Estimates, from a fitted model

<!-- Nb0.7464Ti4.2296Si2.936Al0.088 ML-estimated thermal conductivity: 28 W/(m K) -->
Panel (b): In0.1Ga0.9As, room-temperature ML-estimated thermal conductivity 13.1 W m⁻¹ K⁻¹.
FeCo2 (room temperature) — ML-estimated total thermal conductivity: 45.6 W/(m K)
In YSnPd the ML-estimated thermal conductivity is 29 W m⁻¹ K⁻¹ at room temperature.
The ML-estimated thermal conductivity of CuCo0.24Sn1.76S4 has a value of 1.98 W/m·K.
Room-temperature ML-estimated thermal conductivity κ of Al5In3O12: 4.15 W/(m K)
<!-- LaSAuO ML-estimated thermal conductivity λ: 0.459 W/(m K) -->
The standard ML-estimated room-temperature thermal conductivity of Al0.83B0.17N (P6_3mc) is 11.1 W/(m K).